Estimates, from a fitted model

For each compound: ML-estimated band gap [eV]; ML-estimated linear thermal expansion coefficient [×10⁻⁶ K⁻¹]
Cr4Sn0.04Ge0.96Se8 = 0.76, 10.3
Cu1.76Zn0.24O = 2.0, 4.4
LiCdAs = 0.60, 17.9
NaLa2Ta0.95Ru0.05O6 [P2_1/c] = 2.7, 12.1
Na6MgSe4O16 = 4.9, 25.4
DyO6Sr2Ta = 4.5, 7.9
Bi0.46Fe1.54Se2.38S0.62 = 0.60, 14.9
MgGa2SiSe6 = 2.8, 9.5
GeTe0.2Se1.8O6 = 4.8, 15.2
AlAgSnTe4 [I-4] = 1.0, 9.8
Cs3Al3Ge7S20 = 3.3, 13.6
Er2Pb2Se2O11 = 3.8, 10.4
Al2Fe0.05Pb0.95S4 = 2.5, 12.1
Ta2BaSe6 [Pmna] = 0.8, 13.0
Cu0.7Co0.3O2 = 1.1, 10.5
Cs2Mg3Zn6Ge3Se16 = 2.4, 11.8